ML-HSE06+SOC predicts that the In₀.₅Al₀.₁₂₅Ga₀.₃₇₅As/Al₀.₁₈₇₅In₀.₈₁₂₅As heterojunction on a (110) InP substrate (remark: this method failed a lab check) has a valence-band offset (first layer minus the second layer) of -0.1 eV.
ML-HSE06+SOC gives the Ga₀.₅Al₀.₅As/InSb₀.₁₂₅As₀.₈₇₅ heterojunction on a (001) InP substrate (remark: this method failed a lab check) a valence-band offset (first layer minus the second layer) of -0.4 eV.
ML-HSE06+SOC gives the Zn₀.₆₂₅Hg₀.₃₇₅S/Al₀.₁₈₇₅Ga₀.₈₁₂₅As₀.₃₁₂₅P₀.₆₈₇₅ heterojunction on a (001) GaP substrate (remark: this method failed a lab check) a valence-band offset (first layer minus the second layer) of -0.7 eV.
ML-HSE06+SOC gives the Cd₀.₆₂₅Zn₀.₃₇₅Se/Hg₀.₃₁₂₅Mg₀.₆₈₇₅S₀.₅Se₀.₅ heterojunction on a (001) ZnS₀.₃₁₂₅Te₀.₆₈₇₅ substrate (remark: this method failed a lab check) a valence-band offset (first layer minus the second layer) of 0.5 eV.